| formula | theory | remark | result |
|---|---|---|---|
| β-AlIn0.25Ga0.75O3/β-AlGaO3 interface on a (−201) β-Al0.5In0.25Ga1.25O3 substrate | an ML model of a dielectric-dependent hybrid+SOC | this method failed a lab check | conduction-band offset (β-AlGaO3 minus β-AlIn0.25Ga0.75O3) 0.16 eV |
| Ca0.5Pb0.5Hf0.5Ti0.5O3/Ba0.5Ca0.5HfO3 interface on a (001) SrSnO3 substrate | an ML model of a dielectric-dependent hybrid+SOC | this method failed a lab check | conduction-band offset (Ba0.5Ca0.5HfO3 minus Ca0.5Pb0.5Hf0.5Ti0.5O3) 1.23 eV |
| PbHf0.5Sn0.5O3/barium titanate interface on a (001) KNbO3 substrate | an ML model of a dielectric-dependent hybrid+SOC | this method failed a lab check | conduction-band offset (BaTiO3 minus PbHf0.5Sn0.5O3) -0.40 eV |
| PbSnO3/Y0.5Bi0.5Sc0.25In0.75O3 on BaTiO3(001) | an ML model of a dielectric-dependent hybrid+SOC | this method failed a lab check | conduction-band offset (Y0.5Bi0.5Sc0.25In0.75O3 minus PbSnO3) 1.48 eV |
| lead hafnate/LaAl0.5Y0.5O3 interface on a (001) NaNbO3 substrate | an ML model of a dielectric-dependent hybrid+SOC | this method failed a lab check | conduction-band offset (LaAl0.5Y0.5O3 minus PbHfO3) 2.88 eV |
| β-Al0.5In0.5GaO3/β-Al1.25Ga0.75O3 on β-Al1.5In0.5O3(001) | an ML model of a dielectric-dependent hybrid+SOC | this method failed a lab check | conduction-band offset (β-Al1.25Ga0.75O3 minus β-Al0.5In0.5GaO3) 1.13 eV |
| Ba0.5Sr0.5HfO3/lead hafnate interface on a (001) LaYO3 substrate | an ML model of a dielectric-dependent hybrid+SOC | this method failed a lab check | conduction-band offset (PbHfO3 minus Ba0.5Sr0.5HfO3) -1.54 eV |
| calcium hafnate/lanthanum gallate interface on a (001) K0.5Ag0.5NbO3 substrate | an ML model of a dielectric-dependent hybrid+SOC | this method failed a lab check | conduction-band offset (LaGaO3 minus CaHfO3) -0.73 eV |